Properties predicted by machine learning (not simulated directly):

[an ML model of a dielectric-dependent hybrid + SOC] KTaO₃/PbHf₀.₂₅Ti₀.₇₅O₃ on a (001) KNbO₃ substrate (remark: this method failed a lab check): E_c(PbHf₀.₂₅Ti₀.₇₅O₃) - E_c(KTaO₃) = -0.21 eV
[an ML model of a dielectric-dependent hybrid + SOC] SrHfO₃/Sr₀.₅Pb₀.₅SnO₃ on a (001) KNbO₃ substrate (remark: this method failed a lab check): E_c(Sr₀.₅Pb₀.₅SnO₃) - E_c(SrHfO₃) = -2.04 eV
[an ML model of a dielectric-dependent hybrid + SOC] β-Al0.25In0.5Ga1.25O3/β-Al0.5In0.5GaO3 on β-Al0.5In0.25Ga1.25O3(001) (remark: this method failed a lab check): E_c(β-Al₀.₅In₀.₅GaO₃) - E_c(β-Al₀.₂₅In₀.₅Ga₁.₂₅O₃) = 0.16 eV
[an ML model of a dielectric-dependent hybrid + SOC] β-AlGaO₃/β-Al₁.₅Ga₀.₅O₃ on a (010) β-Ga₂O₃ substrate (remark: this method failed a lab check): E_c(β-Al₁.₅Ga₀.₅O₃) - E_c(β-AlGaO₃) = 0.38 eV
[an ML model of a dielectric-dependent hybrid + SOC] Ba₀.₅Pb₀.₅ZrO₃/Sr₀.₅Pb₀.₅SnO₃ on a (001) KNb₀.₅Sb₀.₅O₃ substrate (remark: this method failed a lab check): E_c(Sr₀.₅Pb₀.₅SnO₃) - E_c(Ba₀.₅Pb₀.₅ZrO₃) = -0.95 eV
[an ML model of a dielectric-dependent hybrid + SOC] SrZrO₃/PbZr₀.₅Sn₀.₅O₃ on a (001) PbSnO₃ substrate (remark: this method failed a lab check): E_c(PbZr₀.₅Sn₀.₅O₃) - E_c(SrZrO₃) = -1.33 eV
[an ML model of a dielectric-dependent hybrid + SOC] CaZrO₃/CaZr₀.₂₅Sn₀.₇₅O₃ on a (001) SrTiO₃ substrate (remark: this method failed a lab check): E_c(CaZr₀.₂₅Sn₀.₇₅O₃) - E_c(CaZrO₃) = -0.65 eV
[an ML model of a dielectric-dependent hybrid + SOC] β-Al₀.₇₅In₀.₂₅GaO₃/β-Al₀.₅In₀.₅GaO₃ on a (010) β-Ga₂O₃ substrate (remark: this method failed a lab check): E_c(β-Al₀.₅In₀.₅GaO₃) - E_c(β-Al₀.₇₅In₀.₂₅GaO₃) = -0.63 eV
[an ML model of a dielectric-dependent hybrid + SOC] BiAl₀.₂₅Sc₀.₇₅O₃/Ba₀.₅Pb₀.₅Zr₀.₇₅Ge₀.₂₅O₃ on a (001) PbSnO₃ substrate (remark: this method failed a lab check): E_c(Ba₀.₅Pb₀.₅Zr₀.₇₅Ge₀.₂₅O₃) - E_c(BiAl₀.₂₅Sc₀.₇₅O₃) = 0.81 eV
[an ML model of a dielectric-dependent hybrid + SOC] KTa₀.₂₅Sb₀.₇₅O₃/PbTiO₃ on a (001) SrTiO₃ substrate (remark: this method failed a lab check): E_c(PbTiO₃) - E_c(KTa₀.₂₅Sb₀.₇₅O₃) = 0.64 eV
[an ML model of a dielectric-dependent hybrid + SOC] Sr0.5Ca0.5SnO3/KNbO3 on K0.5Ag0.5NbO3(001) (remark: this method failed a lab check): E_c(KNbO₃) - E_c(Sr₀.₅Ca₀.₅SnO₃) = -1.14 eV
[an ML model of a dielectric-dependent hybrid + SOC] β-Al₀.₇₅Ga₁.₂₅O₃/β-Al₁.₅Ga₀.₅O₃ on a (010) β-Ga₂O₃ substrate (remark: this method failed a lab check): E_c(β-Al₁.₅Ga₀.₅O₃) - E_c(β-Al₀.₇₅Ga₁.₂₅O₃) = 0.69 eV
[an ML model of a dielectric-dependent hybrid + SOC] β-Al₀.₅In₀.₅GaO₃/β-Al₀.₇₅In₀.₂₅GaO₃ on a (001) β-Al₀.₂₅Ga₁.₇₅O₃ substrate (remark: this method failed a lab check): E_c(β-Al₀.₇₅In₀.₂₅GaO₃) - E_c(β-Al₀.₅In₀.₅GaO₃) = 0.51 eV
[an ML model of a dielectric-dependent hybrid + SOC] β-Al1.25In0.5Ga0.25O3/β-Al1.25In0.25Ga0.5O3 on β-Al1.5Ga0.5O3(−201) (remark: this method failed a lab check): E_c(β-Al₁.₂₅In₀.₂₅Ga₀.₅O₃) - E_c(β-Al₁.₂₅In₀.₅Ga₀.₂₅O₃) = 0.24 eV
[an ML model of a dielectric-dependent hybrid + SOC] SrHfO3/BaZr0.5Ti0.5O3 on BaZr0.5Ti0.5O3(001) (remark: this method failed a lab check): E_c(BaZr₀.₅Ti₀.₅O₃) - E_c(SrHfO₃) = -1.91 eV
[an ML model of a dielectric-dependent hybrid + SOC] CaSnO₃/Ba₀.₅Pb₀.₅HfO₃ on a (001) CaZr₀.₅Ge₀.₅O₃ substrate (remark: this method failed a lab check): E_c(Ba₀.₅Pb₀.₅HfO₃) - E_c(CaSnO₃) = -0.04 eV
[an ML model of a dielectric-dependent hybrid + SOC] β-AlGaO₃/β-Al₀.₅In₀.₅GaO₃ on a (001) β-Al₀.₅In₀.₅GaO₃ substrate (remark: this method failed a lab check): E_c(β-Al₀.₅In₀.₅GaO₃) - E_c(β-AlGaO₃) = -0.75 eV
[an ML model of a dielectric-dependent hybrid + SOC] Ba0.5Sr0.5Zr0.25Hf0.75O3/BiGaO3 on BiScO3(001) (remark: this method failed a lab check): E_c(BiGaO₃) - E_c(Ba₀.₅Sr₀.₅Zr₀.₂₅Hf₀.₇₅O₃) = -1.50 eV
[an ML model of a dielectric-dependent hybrid + SOC] SrSn₀.₇₅Ti₀.₂₅O₃/CaZrO₃ on a (001) KTaO₃ substrate (remark: this method failed a lab check): E_c(CaZrO₃) - E_c(SrSn₀.₇₅Ti₀.₂₅O₃) = 0.93 eV
[an ML model of a dielectric-dependent hybrid + SOC] β-Al0.75Ga1.25O3/β-Al0.25In0.5Ga1.25O3 on β-Al0.75Ga1.25O3(001) (remark: this method failed a lab check): E_c(β-Al₀.₂₅In₀.₅Ga₁.₂₅O₃) - E_c(β-Al₀.₇₅Ga₁.₂₅O₃) = -0.95 eV
[an ML model of a dielectric-dependent hybrid + SOC] K₀.₅Na₀.₅Ta₀.₇₅Nb₀.₂₅O₃/KNbO₃ on a (001) LaAl₀.₅Sc₀.₅O₃ substrate (remark: this method failed a lab check): E_c(KNbO₃) - E_c(K₀.₅Na₀.₅Ta₀.₇₅Nb₀.₂₅O₃) = -0.57 eV
[an ML model of a dielectric-dependent hybrid + SOC] PbTi₀.₂₅Ge₀.₇₅O₃/LaAl₀.₂₅Sc₀.₇₅O₃ on a (001) La₀.₅Bi₀.₅LuO₃ substrate (remark: this method failed a lab check): E_c(LaAl₀.₂₅Sc₀.₇₅O₃) - E_c(PbTi₀.₂₅Ge₀.₇₅O₃) = 2.90 eV
[an ML model of a dielectric-dependent hybrid + SOC] β-Al₁.₅In₀.₅O₃/β-AlIn₀.₅Ga₀.₅O₃ on a (010) β-AlIn₀.₅Ga₀.₅O₃ substrate (remark: this method failed a lab check): E_c(β-AlIn₀.₅Ga₀.₅O₃) - E_c(β-Al₁.₅In₀.₅O₃) = -0.75 eV
[an ML model of a dielectric-dependent hybrid + SOC] CaHfO3/SrSn0.25Ti0.75O3 on SrTiO3(001) (remark: this method failed a lab check): E_c(SrSn₀.₂₅Ti₀.₇₅O₃) - E_c(CaHfO₃) = -2.60 eV